Estimated by a model fitted to DFT

Task: estimate the ML-HSE06 result for interstitial F next to interstitial Ni in h-BN (P63/mmc).
Answer: complex binding energy (positive if bound) for Fermi energy at the valence band edge 0.36 eV

Q: What does estimated HSE06 give for Re on La's site next to Sn on Al's site in rhombohedral LaAlO3 (R-3c)?
A: The complex binding energy (positive if bound) for Re_La′′′ + Sn_Al× ⇌ (Re_La-Sn_Al)′′′ is 0.78 eV.

Q: What does ML-estimated HSE06 give for an indium divacancy (VIn–VIn) in CuAu-type In₀.₅Ga₀.₅As (ordered mixed crystal)?
A: The complex binding energy (positive if bound) for neutral pair from neutral constituents is 1.22 eV.

Q: What does surrogate HSE06 give for B on Si's site next to Mg on Si's site in 4H-SiC (P63mc)?
A: The complex binding energy (positive if bound) for neutral pair from neutral constituents is 0.89 eV.

Task: estimate the ML-estimated HSE06 result for Na on Mo's site next to interstitial N in 2H-MoS2 (P63/mmc).
Answer: complex binding energy (positive if bound) for Na_Mo′′ + Nᵢ× ⇌ (Na_Mo-Nᵢ)′′ 1.61 eV

Q: What does ML-r2SCAN give for Sr migration by the vacancy mechanism in AlN (P63mc) (wurtzite, on Al's site, paired with a vacancy of Al, charge -4)?
A: The migration barrier is 2.97 eV.

Task: estimate the ML-estimated HSE06 result for substitutional Bi adjacent to an interstitial vanadium atom in germanium-I (remark: shallow levels aren't counted).
Answer: (2+/+) level relative to the valence band maximum 0.35 eV

Q: What does ML-predicted HSE06 give for the Mg-O pair (Mg_In–Oᵢ) in bixbyite indium sesquioxide?
A: The complex binding energy (positive if bound) for Fermi level at the host's own trapped hole's level is 0.92 eV.